Surrogate-model predictions

4H-SiC, S-for-C substitution complexed with a S-for-C substitution by ML-predicted DFT-HSE06 (remark: shallow levels aren't counted) => trap level E_t − E_v (4+/2+) 1.51 eV
zincblende GaP, interstitial H complexed with interstitial Cr by estimated DFT-HSE06 (remark: shallow levels aren't counted) => trap level E_t − E_v (0/1−) 1.98 eV
monoclinic ZrO2 (P2_1/c), interstitial H complexed with an Ag-for-Zr substitution by ML-DFT-HSE06 (remark: shallow levels aren't counted) => trap level E_t − E_v (2+/1+) 0.19 eV
ferroelectric orthorhombic HfO2, Lu-for-Hf substitution complexed with a C-for-O substitution by surrogate DFT-HSE06 (remark: shallow levels aren't counted) => trap level E_t − E_v (2−/3−) 3.45 eV
diamond cubic Si (Fd-3m), interstitial vanadium complexed with interstitial O by ML-estimated DFT-HSE06 (remark: shallow levels aren't counted) => trap level E_t − E_v (1+/0) 1.1 eV
β-Ga2O3 (C2/m), vacancy of O next to interstitial Li by ML-estimated DFT-HSE06 (remark: shallow levels aren't counted) => trap level E_t − E_v (3+/1+) 2.39 eV
HfZrO4 (Pc), Se on O's site next to interstitial Mn, an ordered alloy by ML-estimated DFT-HSE06 (remark: shallow levels aren't counted) => trap level E_t − E_v (6+/5+) 1.02 eV
cubic Sc2O3 (Ia-3), Cl on O's site next to Y on Sc's site by ML-estimated DFT-HSE06 (remark: shallow levels aren't counted) => trap level E_t − E_v (0/1−) 5.2 eV
beta-Si3N4, vacancy on the N sublattice complexed with an In-for-Si substitution by ML-predicted DFT-HSE06 (remark: shallow levels aren't counted) => trap level E_t − E_v (1−/2−) 3.91 eV
zincblende SiGe, interstitial O complexed with an Ag-for-Ge substitution, ordered alloy structure by estimated DFT-HSE06 (remark: shallow levels aren't counted) => trap level E_t − E_v (0/1−) 0.44 eV
Cu2O (Pn-3m), Ba on Cu's site next to Zr on Cu's site by surrogate DFT-HSE06 (remark: shallow levels aren't counted) => trap level E_t − E_v (1+/0) 1.49 eV
alpha-quartz SiO2 (P3221), Al on Si's site next to I on O's site by ML-estimated DFT-HSE06 (remark: shallow levels aren't counted) => trap level E_t − E_v (1+/0) 1.87 eV
h-BN (P63/mmc), B on N's site next to Ba on B's site by surrogate DFT-HSE06 (remark: shallow levels aren't counted) => trap level E_t − E_v (0/1−) 3.5 eV
antiferrodistortive TiSrO3, Sc-for-Ti substitution complexed with a Be-for-Ti substitution by ML-predicted DFT-HSE06 (remark: shallow levels aren't counted) => trap level E_t − E_v (0/1−) 0.54 eV
monoclinic indium gallium zinc oxide (InGaZnO4) (P2/m), Na-for-Zn substitution complexed with a Li-for-Zn substitution, ordered alloy structure by ML-DFT-HSE06 (remark: shallow levels aren't counted) => trap level E_t − E_v (0/1−) 0.68 eV
α-Al2O3, Li-for-Al substitution complexed with a Li-for-Al substitution by ML-DFT-HSE06 (remark: shallow levels aren't counted) => trap level E_t − E_v (1+/0) 0.6 eV
bromellite (BeO), interstitial Ni complexed with interstitial Ni by surrogate DFT-HSE06 (remark: shallow levels aren't counted) => trap level E_t − E_v (3+/2+) 1.91 eV
wurtzite GaN, Na-for-Ga substitution complexed with a Mg-for-Ga substitution by ML-DFT-HSE06 (remark: shallow levels aren't counted) => trap level E_t − E_v (1−/2−) 1.03 eV
C-type Y2O3, interstitial Cu complexed with a Zn-for-Y substitution by ML-predicted DFT-HSE06 (remark: shallow levels aren't counted) => trap level E_t − E_v (1+/0) 2.61 eV
diamond-cubic Ge (Fd-3m), interstitial vanadium complexed with a substitutional P impurity by ML-estimated DFT-HSE06 (remark: shallow levels aren't counted) => trap level E_t − E_v (1+/0) 0.55 eV
orthorhombic Si2N2O (Cmc2_1), interstitial Na complexed with a La-for-Si substitution by estimated DFT-HSE06 (remark: shallow levels aren't counted) => trap level E_t − E_v (2+/1+) 0.24 eV
cubic BAs (F-43m), Cl on As's site next to interstitial Cu by surrogate DFT-HSE06 (remark: shallow levels aren't counted) => trap level E_t − E_v (0/1−) 1.76 eV
CuAu-type GaInAs2, interstitial F complexed with a Sc-for-Ga substitution, ordered alloy structure by surrogate DFT-HSE06 (remark: shallow levels aren't counted) => trap level E_t − E_v (1+/1−) 0.1 eV
diamond (C), interstitial Ni complexed with a substitutional Se impurity by ML-estimated DFT-HSE06 (remark: shallow levels aren't counted) => trap level E_t − E_v (2+/1+) 1.19 eV
wurtzite ZnO (P63mc), Si on Zn's site next to interstitial Fe by ML-estimated DFT-HSE06 (remark: shallow levels aren't counted) => trap level E_t − E_v (3+/2+) 1.55 eV
rutile TiO2, interstitial Cu complexed with a Ta-for-Ti substitution by ML-DFT-HSE06 (remark: shallow levels aren't counted) => trap level E_t − E_v (4+/3+) 0.25 eV
bixbyite In2O3 (Ia-3), interstitial K complexed with a Mo-for-In substitution by ML-DFT-HSE06 (remark: shallow levels aren't counted) => trap level E_t − E_v (3+/2+) 1.97 eV
wurtzite AlN (P63mc), Si on N's site next to a vacancy of Al by surrogate DFT-HSE06 (remark: shallow levels aren't counted) => trap level E_t − E_v (5+/4+) 0.08 eV
sphalerite (ZnS), interstitial O complexed with a F-for-S substitution by surrogate DFT-HSE06 (remark: shallow levels aren't counted) => trap level E_t − E_v (1+/1−) 1.19 eV
ZB InP, Mo-for-In substitution complexed with a Ga-for-P substitution by ML-DFT-HSE06 (remark: shallow levels aren't counted) => trap level E_t − E_v (0/1−) 1.13 eV
hafnon (HfSiO4), C-for-O substitution complexed with a Be-for-Hf substitution by ML-estimated DFT-HSE06 (remark: shallow levels aren't counted) => trap level E_t − E_v (4+/2+) 1.85 eV
α-quartz GeO2 (P3_121), Hf-for-Ge substitution complexed with a C-for-O substitution by surrogate DFT-HSE06 (remark: shallow levels aren't counted) => trap level E_t − E_v (4+/3+) 0.83 eV